| formula | functional | remark | energy of formation [eV/atom] |
|---|---|---|---|
| amorphous As10Ge10Pb80 | ML-r2SCAN+rVV10 | a learned potential made the glass | 0.03 |
| Si$_{0.54}$P$_{0.28}$Ge$_{0.18}$O$_{0.621}$N$_{1.013}$ glass | ML-r2SCAN+rVV10 | a learned potential made the glass | -1.41 |